NH4RbF4 (P42/mbc, tetragonal), (100) face, from the bulk band edges by ML-DFT-HSE06 => ionization potential (IP) 9.37 eV
platinum monogermanide/aluminum nitride (0001) by ML-r²SCAN with HSE06 band edges (remark: this method failed a lab check) => n-type barrier height 3.02 eV
Pm-3m RuAl(111) on P-3m1 CaMg2As2(10-11) by ML-r²SCAN+rVV10 with HSE06 band edges (remark: this method failed a lab check) => n-type barrier height 0.69 eV
InxAl1−xAs (x = 0.1875)/HgxMg1−xS (x = 0.25) heterojunction grown on GaAs(110) by ML-HSE06 + SOC (remark: this method failed a lab check) => valence band offset of In0.1875Al0.8125As with respect to Hg0.25Mg0.75S 1.56 eV
V5CrCu9O21 (C2, monoclinic) by ML-r²SCAN+U => K0 87 GPa
PdO2 (Pbcn) by ML-r²SCAN+rVV10 => hole effective mass mh* 2.46 m_0
yttrium phosphate (P-1, triclinic) by ML-DFT-r2SCAN => high-frequency dielectric constant ε∞ (r2SCAN) 3.09
TlNiF3 (Pm-3m, cubic) by ML-r²SCAN+U => average electron effective mass 1.12 m_0
LaAu4Ir (C2/c, monoclinic) by ML-DFT-r2SCAN => estimated energy gap 0.00 eV
BiSb3S6 (R-3m), Bi and Sb on each other's sites, charge: 0 by ML-r²SCAN+rVV10 => defect formation energy E_form of a closely spaced antisite pair -0.10 eV
strontium bismuth tantalate (100) with a dysprosium oxytelluride (103) overlayer by ML-r²SCAN+rVV10 with HSE06 band edges (remark: 4f levels left out) => valence band offset of Dy2O2Te with respect to SrBi2Ta2O9 2.69 eV
alumina with a crystalline Ti3Ir overlayer by ML-DFT-r2SCAN (remark: a learned potential made the glass; this method failed a lab check) => effective work function 3.89 eV
Au (Fm-3m), dilute Mo solute by ML-DFT-r2SCAN => solution energy referenced to the solute's elemental chemical potential 1.35 eV
Tl2MoS4 (Pmmn, orthorhombic), vacancy on the S sublattice (V_S) by ML-DD-RSH-CAM (remark: further charges may be stable) => trap level Et − Ev (+1/0) 1.38 eV
Rb3KAu2As2 (Pm, monoclinic), Au diffusion via vacancies, path: the easiest by ML-HSE06 on a learned potential's paths => migration energy 0.90 eV
Al3B8 (Immm, orthorhombic) by ML-r²SCAN, quasi-harmonic to first order => mean linear thermal expansion coefficient at 300 K from r2SCAN 7.7 ppm/K
zirconia with a Tc3Ca overlayer by ML-DFT-r2SCAN (remark: a learned potential made the glass; this method failed a lab check) => effective work function 3.57 eV
beryllium carbide (111) with a zinc oxide (0001)A overlayer by ML-r²SCAN+rVV10 with HSE06 band edges => valence band offset of ZnO with respect to Be2C -2.25 eV
Ba6Dy3Y12NiAg10 (Fm-3m) by ML-DFT-PBEsol => K0 39.4 GPa
K2PuO2Cl4 (C2/m, monoclinic) by ML-DFT-HSE06 => high-frequency dielectric constant ε∞ 2.72
Ni4B3/gallium arsenide (100) by ML-r²SCAN with HSE06 band edges (remark: this method failed a lab check) => n-type barrier height 0.64 eV
ScCu4Ag (F-43m), (110) surface by ML-DFT-r2SCAN => workfunction 4.30 eV
CuMg4Zn4Be6AlTe16 (I-4, tetragonal), Si on the Be site (Si_Be) by an ML model of the study of a defect (r²SCAN, against HSE06's band edges, with one trapped carrier's self-interaction removed) (remark: further charges may be stable) => defect formation energy at mid-gap under the most favorable growth conditions 1.79 eV
La3Y6P12Pd14Pt7 (C2/m, monoclinic) by ML-DFT-r2SCAN => K0 145 GPa
monolayer HfSe2 on Ta2Se by ML-r²SCAN+rVV10 with HSE06 band edges (remark: this method failed a lab check) => n-type barrier height 0.18 eV
YMn2O6 (P-31m) by ML-DFT-HSE06 => estimated energy gap 0.00 eV
Sr2CaBN3 (P4/mmm), Sm on Ca's site by ML-DFT-HSE06 (remark: further charges may be stable; 4f levels left out) => trap level Et − Ev (+1/0) 1.66 eV
Sc17Te24 (P1, triclinic), (100) face by ML-DFT-r2SCAN => sulfur adsorption energy calculated with the r²SCAN functional -1.70 eV
strontium pyroantimonate (C2/m, monoclinic), antisite Sb on the Sr sublattice (Sb_Sr), optimal growth conditions for forming the defect by ML-r²SCAN with HSE06 band edges (remark: further charges may be stable) => defect formation energy with EF halfway between the VBM and CBM 0.40 eV
strontium metavanadate (C2/m, monoclinic) by ML-r²SCAN+U and HSE06 => static εr 10.2
CuHg2GaS4 (I-4, tetragonal), Li on the Hg site (Li_Hg) by ML-r²SCAN with HSE06 band edges (remark: further charges may be stable) => trap level Et − Ev (0/-1) 0.02 eV
Ti3AlN (100)/RbLaSe2 (10-11) Schottky contact by ML-r²SCAN+rVV10 with HSE06 band edges (remark: this method failed a lab check) => n-type barrier height 0.47 eV